These calculated values have been blurred a little, so none is exact.

As for Mg hopping between interstitial positions in rutile germanium(IV) oxide (+2 charge state), the migration barrier along [0 0 1] with approximate DFT-HSE06 comes out at 0.3 eV.
Approximate DFT-r2SCAN predicts the Gibbs free energy of grain boundary segregation for Ge solute in Ir at 600 K to be about -1.14 eV.
Within approximate r²SCAN+rVV10 with HSE06 band edges, the barrier height for holes going from the bottom layer to the top layer for monolayer HgI2 stacked on monolayer MoS2 (remark: this method failed a lab check: barrier for holes) comes to 0.2 eV.
If you need the metastable charge-state transition level (+/0) under the CBM for Be on Ga's site next to C on O's site in beta-Ga2O3 (C2/m), approximate DFT-HSE06 gives 0.89 eV.
Modelling substitutional F on the O site neighboring substitutional S on the O site in monoclinic hafnium(IV) oxide (P2_1/c, monoclinic) (remark: a level of F_O–S_O may be missing) with approximate DFT-HSE06, one finds that the metastable charge-state transition level (4+/3+) under the CBM is 5.7 eV.
[approximate DFT-HSE06] The E_seg (relative to bulk Si0.5Ge0.5) for bismuth substituted for germanium or silicon at the interface of Si0.5Ge0.5 grown on Si(110) (1.19×10¹⁴ cm⁻²) (remark: the alloy is an ordered stand-in) is 0.0 eV.
For monolayer GaSe stacked on monolayer MoSe2, the approximate r²SCAN+rVV10 with HSE06 band edges barrier height for electrons going from the bottom layer to the top layer is about 0.09 eV.
The vacancy formation energy (VFE) for vacancy-assisted diffusion of substitutional Mg on Ru sites in elemental ruthenium, according to approximate DFT-r2SCAN, is about 2.59 eV.
With approximate DFT-HSE06, the pair binding energy (> 0 is attractive) for neutral pair from neutral constituents for Al on Zn's site next to Cl on Te's site in ZnTe (F-43m) (remark: the host may rearrange around Al_Zn–Cl_Te(0); Al_Zn–Cl_Te can rearrange into a lower defect) is about 1.46 eV.
Checked the approximate DFT-r2SCAN upper-bound estimate of the three-dimensional migration energy barrier for Ga migration by the interstitial mechanism in YOF (R-3m, rhombohedral, charge +1) and got about 2.1 eV.
With exchange and correlation described by approximate HSE06 with spin–orbit coupling, the barrier height for electrons going from the first layer to the second layer for the In0.5Ga0.5As0.4375P0.5625/In0.125Al0.1875Ga0.6875As heterojunction grown on GaAs(001) is about 0.21 eV.
